ML-r2SCAN meta-GGA gives a neutral tungsten-site vacancy in SnCuW$_{2}$ in P2$_{1}$/m (under tungsten-rich conditions) a defect formation energy of 1.3 eV.
ML-r2SCAN meta-GGA gives a (10$\bar{1}$3) slab of HfHoC$_{4}$ in P6/mmm a surface energy of 1.6 J/m².
ML-HSE06 hybrid DFT predicts that a niobium substitutional on tin in SnCdNa$_{2}$SeS$_{3}$ in Cm (remark: further charges may be stable) has a transition level above valence band (+1/0) of 1.6 eV.
ML-HSE06 hybrid DFT gives strontium carbide in I4/mmm an electronic permittivity of 3.2.
ML-HSE06 hybrid DFT predicts that InMn$_{8}$Ca$_{8}$Si$_{7}$O$_{32}$ in P1 has an estimated band gap of 2.4 eV.
ML-r2SCAN meta-GGA predicts that Y$_{27}$AsN$_{26}$ in Fm$\bar{3}$m has a shear modulus of 121 GPa.
ML-r2SCAN with HSE06 band edges predicts that an YCu$_{2}$ contact to GaAs(001) (remark: this method failed a lab check) has an electron barrier of 0.3 eV.
ML-r2SCAN meta-GGA predicts that Au$_{8}$Rh$_{9}$Cu$_{8}$Zn$_{3}$ in P6/mmm has a bulk modulus of 178 GPa.